| Compound | Symmetry | Functional | Enthalpy of formation [eV/atom] |
|---|---|---|---|
| Fr2NaSbCl6 | #225 | ML-r2SCAN+rVV10 | -1.86 |